Estimates for ideal, clean interfaces

With estimated r2SCAN+rVV10, we obtain for P63/mmc Lu(10-11) on P21/c Co2Al9(101) an interface separation energy of 3.5 J/m².

Calculations on an YGe3 (001) (Cmcm)/YbSi2 (11-20) (P6/mmm) junction with estimated r2SCAN+rVV10 yield an interface separation energy of 1.6 J/m².

With estimated r2SCAN+rVV10, we obtain for a NbAs (103) (I41md)/VN (100) (Fm-3m) junction an interface separation energy of 1.4 J/m².

With estimated r2SCAN+rVV10, we obtain for a HfW2 (111) (Fd-3m)/TlSbTe2 (01-12) (R-3m) junction (remark: this method failed a lab check: work of separation) an interface separation energy of 2.9 J/m².

Calculations on TiAl (101) in contact with HfGeO4 (112) (scheelite type) with estimated r2SCAN+rVV10 (remark: this method failed a lab check: a work of adhesion's change between two substrates) yield a work of interfacial separation per unit area of 2.6 J/m².

Calculations on Fm-3m Rh2P(100) on Pm-3m SrMnO3(100) with estimated r2SCAN+rVV10 (remark: this method failed a lab check: work of separation) yield an interface separation energy of 3.3 J/m².

Calculations on Fm-3m Ag(111) on R3m CsGeI3(11-20) with estimated r2SCAN+rVV10 (remark: this method failed a lab check: work of separation) yield an interface separation energy of 0.4 J/m².

Calculations on a HfN (100) (Fm-3m)/CuNbO3 (021) (C2/m) junction with estimated r2SCAN+rVV10 (remark: this method failed a lab check: work of separation) yield an interface separation energy of 2.1 J/m².

With estimated r2SCAN+rVV10, we obtain for Fm-3m Co2MnGe(100) on P63/mmc Ru(0001) an interface separation energy of 4.9 J/m².

With estimated r2SCAN+rVV10, we obtain for a Hf (10-11) (P63/mmc)/ZnS (10-10) (P63mc) junction (remark: this method failed a lab check: work of separation) an interface separation energy of 2 J/m².

Calculations on a Cu (110) (Fm-3m)/TaTe2 (20-1) (C2/m) junction with estimated r2SCAN+rVV10 yield an interface separation energy of 1.2 J/m².

Calculations on an YNbO4 (22-1) (C2/c)/AlP (111)B (F-43m) junction with estimated r2SCAN+rVV10 yield an interface separation energy of 1.3 J/m².

Calculations on P4/mmm NbIr(100) on Fm-3m NaCl(110) with estimated r2SCAN+rVV10 (remark: this method failed a lab check: work of separation) yield an interface separation energy of 0.9 J/m².

With estimated r2SCAN+rVV10, we obtain for a W (110) (Im-3m)/BaZnOS (110) (Cmcm) junction (remark: this method failed a lab check: work of separation) an interface separation energy of 2 J/m².

With estimated r2SCAN+rVV10, we obtain for a GeSe (100) (Pnma)/BeO (10-10) (P63mc) junction an interface separation energy of 0.4 J/m².

Calculations on an Ir (100) (Fm-3m)/LuS (100) (Fm-3m) junction with estimated r2SCAN+rVV10 yield an interface separation energy of 4 J/m².